Surrogate-model predictions

4H-SiC, complex formed by a substitutional Cl impurity at the Si site and antisite Si on the C sublattice; ML-estimated HSE06; binding energy (positive means attraction) for Cl_{Si}′′ + Si_{C}^{×} → (Cl_{Si}–Si_{C})′′ 1.72 eV
c-Si, complex formed by Sb at a substitutional site and Cu at an interstitial site; ML-HSE06; binding energy (positive means attraction) for Sb_{Si}^{•} + Cu_{i}^{×} + e⁻ → (Sb_{Si}–Cu_{i})^{×} 0.25 eV
baddeleyite-type HfO2, complex formed by a substitutional Sn impurity at the Hf site and H at an interstitial site; surrogate HSE06; binding energy (positive means attraction) for Sn_{Hf}′′ + H_{i}′ → (Sn_{Hf}–H_{i})′′′ -0.14 eV
alpha-Al2O3 in R-3c, No. 167, complex formed by a substitutional Zr impurity at the Al site and Li at an interstitial site; ML-predicted HSE06; binding energy (positive means attraction) for Zr_{Al}^{×} + Li_{i}^{•} → (Zr_{Al}–Li_{i})^{•} 0.27 eV